Estimates from a network trained on simulations for possibly hypothetical materials

Formula  Theory  Remark  Interfacial work of separation [J m⁻²]
Fm-3m Xe(110) on a P42/mnm SnO2(100) substrate  ML-r2SCAN+rVV10  this method failed a lab check  0.2
Fm-3m NaCl(100) on P42/mnm FeGa3(101), fit 2  ML-r2SCAN+rVV10  this method failed a lab check  0.3
Fm-3m NaI(110) on a F-43m InSb(111)A substrate  ML-r2SCAN+rVV10  this method failed a lab check  0.4
Pnma GeS(001) on a Pm-3n Nb3Ge(111) substrate  ML-r2SCAN+rVV10  this method failed a lab check  2.9
P-3m1 La2O3(01-11) on a R-3m KBiS2(10-14) substrate  ML-r2SCAN+rVV10  this method failed a lab check  0.7
P3121 Se(10-10) on a Fm-3m RbCl(100) substrate  ML-r2SCAN+rVV10  this method failed a lab check  0.2
I4/mcm Ta2B(001) on a P4/nmm NdOCl(001) substrate  ML-r2SCAN+rVV10  this method failed a lab check  0.9
P21/m TiS3(10-1) on F-43m GaSb(110)  ML-r2SCAN+rVV10  this method failed a lab check  0.4
Pnma NiSi(111) on C2/c Bi2Se3O10(100)  ML-r2SCAN+rVV10  this method failed a lab check  1.5
Fm-3m MgO(100) on P312 SrGeTeO6(11-20)  ML-r2SCAN+rVV10  this method failed a lab check  1.2
I4/mmm ZrH2(101) on a Fm-3m CsF(100) substrate  ML-r2SCAN+rVV10  this method failed a lab check  0.4
R-3m Sr2NBr(0001) on Fm-3m RbBr(100)  ML-r2SCAN+rVV10  this method failed a lab check  0.2